formula  space group  system  functional  remark  ionization potential [eV]
Ba3LiTeO6F  P21/m  (001) surface  ML-DFT-r2SCAN  -  4.1
Na2ZnTiSe4  I-4  (100) face  ML-DFT-r2SCAN  -  6.1
C7H5N4Tl  Amm2  (001) surface  ML-r²SCAN+rVV10  -  5.5
Lu2I2Cl  C2/m  (001) face  ML-r²SCAN+rVV10  -  4.0
Pr9S8F11  P63/mmc  (0001) face  ML-r²SCAN+rVV10  4f levels left out  5.4
PdSn4S4  P-43m  (100) face  ML-r²SCAN+rVV10  -  5.0
BBeSe2  Pna21  (010) surface  ML-r²SCAN+rVV10  -  5.5
RbCuTe3  C2/c  (010) face  ML-r²SCAN+rVV10  -  4.0
BaSO4  P21/c  (011) face  ML-r²SCAN+rVV10  -  6.9
MgScBiTe4  I-4  (301) face  ML-DFT-r2SCAN  -  5.5
Na3Al2V3O12  Ia-3d  (110) face  ML-DFT-r2SCAN  -  6.7
CsSbTe2  Fd-3m  (100) face  ML-r²SCAN+rVV10  -  4.1
Lu8Zr5O22  P-4  (312) face  ML-DFT-r2SCAN  -  6.1
ZnAlTaO5  C2/c  (110) face  ML-DFT-r2SCAN  -  7.4
KAgCdSe2  Cccm  (010) face  ML-r²SCAN+rVV10  -  3.5
As2S3  P21/c  (010) face  ML-r²SCAN+rVV10  -  6.0
Sr3Si6O12N2  R-3  (01-12) face  ML-DFT-r2SCAN  -  5.8
RaLi2CaHfSi4Se7  P-3m1  (0001) face  ML-DFT-r2SCAN  -  2.5
Sr4GeN4  P-1  (10-1) face  ML-r²SCAN+rVV10  -  2.3
AcScUO6  P-31c  (0001) surface  ML-DFT-r2SCAN  -  4.8
Ba3Y2UO9  P-3m1  (0001) face  ML-DFT-r2SCAN  -  3.9
MgGaAlF6  P312  (11-22) face  ML-DFT-r2SCAN  -  7.0
Al2SbP  P-4m2  (112) surface  ML-r²SCAN+rVV10  -  5.3
Na2Mo3O10  C2/c  (110) surface  ML-DFT-r2SCAN  -  8.0